ML estimates:

* Y4RuIr3 (I4/mmm): ML-r²SCAN interband ε2 (1.5 eV) 18